According to ML-RPBE, the (210) Ga3NiAs2Te2 surface (P-4m2) has an adsorption energy of O by RPBE of 0.74 eV.
At the ML-r²SCAN with HSE06 band edges level, ScRu/Si(100), with interfacial Ir (remark: this method failed a lab check) shows an electron barrier of 0.35 eV.
According to ML-r2SCAN meta-GGA, In in dilute solid solution in Hf (P63/mmc) has a heat of solution from its element of -0.57 eV.
According to ML-r2SCAN meta-GGA, a-HfO2 with a largely disordered TiTl metal gate, with 7 interfacial O atoms per nm² (remark: a learned potential made the glass; this method failed a lab check) has an effective work function of 3.97 eV.
According to ML-r2SCAN meta-GGA, RhMn4S8 (C2/m) has a shear modulus of 37.3 GPa.
According to ML-r2SCAN meta-GGA, V7Al45 (C2/m) has a bulk modulus of 107 GPa.
At the ML-HSE06 hybrid DFT level, Ca27O26Te (Fm-3m) shows a predicted band gap of 4.06 eV.
According to an ML model of a dielectric-dependent hybrid + spin-orbit coupling, the interface of SrTixGe1−xO3 (x = 0.75) with Ba0.5Sr0.5Zr0.25Ti0.75O3, strained to BaSnO3 (001) (remark: this method failed a lab check) has a hole barrier from the first layer into the second of 0.19 eV.
At the ML-HSE06 hybrid DFT level, Ti2Ni2GeSb (I-42d) shows a predicted band gap of 0.00 eV.
According to ML-HSE06 hybrid DFT, C10H6Cl3NO2S (P-1) has an electronic permittivity of 2.91.
At the ML-r²SCAN+rVV10 with HSE06 band edges level, cubic Si(100) covered by orthorhombic InGaN2(110) [wurtzite (10-10)] shows a valence offset (film less substrate) of -1.35 eV.
At the ML-r2SCAN meta-GGA level, RbYTe2O6 (P-1) shows a mean lattice thermal conductivity with one isotope of each element at 300 K by the Boltzmann equation in r2SCAN of 1.06 W/(m K).
According to ML-r²SCAN+rVV10 with HSE06 band edges, tetragonal AgAlSe2(110) covered by cubic GaAs(110) has a valence offset (film less substrate) of 1.06 eV.
According to ML-r²SCAN+rVV10, the (0001) K3SbTeS3 surface (R3m) has an ionization potential of 4.41 eV.
According to an ML model of the study of adsorption in HSE06+D4 (starting from r²SCAN's structures), the (114) BaGeS2 surface (I-42d) has an adsorption energy of O by HSE06+D4 of 0.58 eV.
According to ML-HSE06 hybrid DFT, Li5SbS3I2 (Pnnm) has a predicted band gap of 3.51 eV.
At the ML-r²SCAN+rVV10 level, GdBiSe3 (R3m) shows a mean electron effective mass of 0.44 electron masses.
At the ML-DFT (PBEsol) level, Cr3Ga4 (C2/m) shows a resistivity at 300 K of 105 μΩ cm.
According to ML-r²SCAN, from the Fermi surface, ZnMn3Zr3GeC4 (P63/mmc) has a mean plasma frequency of 2.17 eV.
According to ML-r²SCAN+rVV10, CdLiTeF (I212121) has a bulk modulus of 37.6 GPa.
According to an ML model of a dielectric-dependent hybrid + spin-orbit coupling, β-Al1.25Ga0.75O3/β-Al1.5In0.5O3 on β-Al0.75In0.5Ga0.75O3(001) (remark: this method failed a lab check) has an electron barrier from the first layer into the second of -0.19 eV.
At the ML-HSE06 + spin-orbit coupling level, the interface of AlxGa1−xP (x = 0.75) with AlxGa1−xP (x = 0.8125), strained to Al0.8125Ga0.1875P (001) (remark: this method failed a lab check) shows a hole barrier from the first layer into the second of 0.04 eV.
At the ML-r²SCAN+rVV10 with HSE06 band edges level, Li on Hg's site in HgCdSeS (R3m) (remark: further charges may be stable) shows a transition level above valence band (0/-1) of 0.02 eV.
At the ML-DD-RSH-CAM level, substitutional vanadium on the Li site in Li2O (Fm-3m) (remark: further charges may be stable) shows a transition level above valence band (+1/0) of 6.72 eV.
According to ML-r2SCAN meta-GGA, Sn12Ni4Ba (Im-3) has a predicted band gap of 0.00 eV.
At the ML-r²SCAN+rVV10 level, the (100) Sn2Rh8In3Sc3 surface (Pm-3m) shows a work function of 4.12 eV.
At the ML-r²SCAN+rVV10 level, a film of face-centered cubic Ag(110) on orthorhombic Si2N2O(110) (remark: this method failed a lab check) shows a work of separation of 1.31 J/m².
At the ML-r2SCAN meta-GGA level, Hf2KRb3O6 (P63/mcm) shows an electronic permittivity by r2SCAN of 3.43.
According to ML-r²SCAN and r²SCAN+rVV10, AsSbS3 (P21/m) has an electronic permittivity of 10.0.
At the ML-r²SCAN+rVV10 with HSE06 band edges level, monolayer HfSe2 on Zn(0001) (remark: this method failed a lab check) shows an electron barrier of 0.22 eV.
According to ML-HSE06 hybrid DFT, Sc4GeS8 (F-43m) has a predicted band gap of 0.78 eV.
At the ML-r2SCAN meta-GGA level, neutral V_Ga in Ga2AlZr7N6 (P63/mmc) (Ga-rich) shows a formation energy of 2.13 eV.